Estimates, from a fitted model

For each compound: ML-estimated stiffness coefficient C13 [gigapascals]; ML-estimated volume per atom [Å³/atom]; ML-estimated enthalpy of formation ΔH_f [eV/atom]; ML-estimated linear thermal expansion coefficient [×10⁻⁶ K⁻¹]
DyCoIn5 is 50.1 21.9 -0.32 15.7
KInO2 is 44.4 14.34 -1.87 13.7
Cs2WF6 is 15.1 19.45 -2.92 24.2
Gd5MgPb3 is 30.5 28.7 -0.66 14.7
AgAsO2 is 30.0 14.91 -0.96 19.3
HoZr2Cl11 is 8.3 28.1 -2.18 25.1
K2MgMnSe3 is 18.1 28.4 -1.34 20.6
FeSn6O3F8 is 22.1 17.91 -2.07 16.8